Estimates, from a fitted model

For each compound: ML-estimated melting point [K]; ML-estimated highest phonon frequency [cm-1]
O4 Ru1 is 323, 994
H3 Pb3 Yb1 is 641, 914
Br1 Cl1 Sr1 is 1027, 195
Pt5 Ti19 is 1692, 309
Pnma K2LaI5 is 819, 144
SmYO3 is 2478, 615
C1 Ce1 is 2133, 655
NbO3 is 1620, 943
Ba1 Ge1 In2 Se6 is 1162, 285
Ta₁.₀₇Sb₂.₉₃ is 1548, 216
Br4 Lu1 Na1 is 890, 209
Cl4 Sn1 is 290, 402
TlO is 970, 445
Mg₀.₉₄Cu₀.₀₆O is 2505, 537
B1 Br12 In3 is 451, 607
P-6m2 TaIn7 is 715, 155